# Properties predicted by machine learning for real and hypothetical materials

Compound & Symmetry & System & Method & Lattice thermal conductivity at a grain size of 100 nm [W m⁻¹ K⁻¹] \\
\hline
rhombohedral YCeCaPS$_4$ & R3m & at 300 K & ML-r²SCAN+rVV10 & 2.27 \\